# A fitted model's guesses for known or invented materials (not simulated directly)

At the ML-r2SCAN level, Hf3Zr2Sc5Ir10 in Imm2 shows a shear modulus of elasticity of 70 GPa.
At the ML-r²SCAN+rVV10 level, C9H11CoN9O2 in C2/c shows a conduction-band effective mass of 20.0 m_0.
At the ML-r²SCAN, quasi-harmonic to first order level, La4Si3H6N3 in Fddd shows an αV/3 at 300 K (r2SCAN) of 11.1 10⁻⁶/K.
According to ML-r²SCAN+rVV10 with HSE06 band edges, a Fe(110)/β-silicon nitride-type Si3N4(10−10) stack has an n-type Schottky barrier height of 3.35 eV.
At the ML-HSE06 level, I_O in Mg3ZnO4 in P-43m (remark: further charges may be stable) shows a donor level (+/0) above Ev of 4.29 eV.
According to ML-r²SCAN+rVV10, a K(110)/ZrO2-terminated BaZrO3(001) stack (remark: this method failed a lab check) has a work of separation of 0.61 J/m^2.
According to ML-r²SCAN+rVV10, amorphous Ag21Sb15Se51S13 (remark: a learned potential made the glass) has an energy of formation from the elements of -0.04 eV/atom.
According to ML-r2SCAN, La4Y2Te3C6 in C2/m has a plasma energy of 2.19 eV.
At the ML-r2SCAN level, CsSi2Tc3Pt2 in Fmm2 shows a predicted band gap of 0.00 eV.
According to ML-r2SCAN, the (010) surface plane of AuGaS2 in Pc has an ionization potential of 6.08 eV.
According to ML-r2SCAN, Ba2Si6Mo5Rh6 in P3m1 has a plasma energy of 2.18 eV.
According to ML-r2SCAN, AgPd(GdO3)2 in P-1 has a bulk modulus B0 of 144 GPa.
At the ML-r2SCAN level, paired Al-on-Fe and Fe-on-Al antisites in Y2Fe2Al in P4/mbm (charge: 0) shows an antisite pair formation energy (nearby sites) of 0.30 eV.
At the ML-r²SCAN+rVV10 level, melt-quenched amorphous BAlSrOx (B:Al:Sr = 71:16:13) (remark: a learned potential made the glass) shows an energy of formation from the elements of -2.78 eV/atom.
At the ML-r2SCAN level, CaAu3 in Pm-3m shows a plasma energy of 6.85 eV.
At the ML-r2SCAN level, Nb3W on amorphous HfSiO4 (remark: a learned potential made the glass; this method failed a lab check) shows a gate electrode EWF of 4.09 eV.
According to ML-r2SCAN, La3NC in Pm-3m has a formation enthalpy of -0.67 eV/atom.
At the ML-r2SCAN level, Ta9Os4C in Fm-3m shows a bulk modulus B0 of 281 GPa.
At the ML-r2SCAN level, the (102) surface plane of TcAs3 in Pnma (from the bulk band edges) shows an ionization potential of 4.85 eV.
At the ML-HSE06 level, H_i in elemental silicon in Fd-3m (remark: further charges may be stable) shows an acceptor level (0/-) above Ev of 0.99 eV.
According to ML-r2SCAN, melt-quenched amorphous Si-B-O-N (cation ratio Si:B = 94:6, N/(N+O) = 0.46) (remark: a learned potential made the glass) has a DC dielectric constant of 5.77.
At the ML-r²SCAN+rVV10 with HSE06 band edges level, P42/n Ag4SiO4(111) on Fddd RuAl2(001) shows a VBM of Ag4SiO4 relative to RuAl2 of -1.61 eV.
At the ML-r2SCAN level, NiW2Pd8 in C2/m shows a shear modulus of elasticity of 80 GPa.
At the ML-HSE06 + SOC level, the junction between In0.75Al0.125Ga0.125P and GaSb0.75P0.25 on GaAs0.5P0.5(001) (remark: this method failed a lab check) shows a CBM of GaP0.25Sb0.75 relative to In0.75Al0.125Ga0.125P of -0.04 eV.